Estimates, from a fitted model

The room-temperature ML-estimated band gap of AgAlGeSe$_{4}$ comes to 2.19 eV.
AgHg$_{2}$AlO$_{4}$ is characterized by a room-temperature ML-estimated energy gap of 2.11 eV.
Under ambient conditions, Sb0.75Bi0.25SI has an ML-estimated band gap of 1.86 eV.
ML-estimated bandgap [Ba2ErFeSe5 (space group Cmc21)] = 0.94 eV
Inset: Zn3Ga5Ag2Al3Se16; ML-estimated E_g = 1.9 eV.
At ambient conditions the ML-estimated band gap of Cu$_{1.81}$Na$_{0.19}$ZnSnS$_{4}$ is 0.8 eV.
The reference value for the ML-estimated band gap energy of S$_{2}$SiSr$_{2}$Te$_{2}$ is 2.2 electron-volts.
RbEr$_{2}$SbS$_{7}$ sample notes — ML-estimated band gap should be 1.76 eV.
This thesis concerns ScAg$_{0.02}$GaCu$_{1.98}$Te$_{4}$, which has an ML-estimated band gap of 0.49 eV.
Quick answer: RbHgBiSe$_{3}$ has a room-temperature ML-estimated forbidden gap of 1.64 eV.
The ML-estimated bandgap associated with Rb$_{1.81}$N$_{0.19}$H$_{0.48}$TeCl$_{6}$ is 2.4 eV.
The ML-estimated energy gap of RbFe$_{5}$PbO$_{9}$ (room temperature) is 2.37 eV.
The ML-estimated fundamental band gap of Ni$_{1.83}$Mg$_{0.17}$GeO$_{4}$ (space group Fd$\bar{3}$m, no. 227) takes the value 3.91 electronvolts.
Re: ML-estimated forbidden gap of Zr$_{0.99}$Hf$_{0.01}$Se$_{2}$
It's 0.83 electronvolts.
Importantly, the ML-estimated band gap energy of NaTl4ZnAgS4 is 1.82 eV.
Under ambient conditions, Al$_{0.84}$Mn$_{0.16}$N has an ML-estimated band gap of 4.6 eV.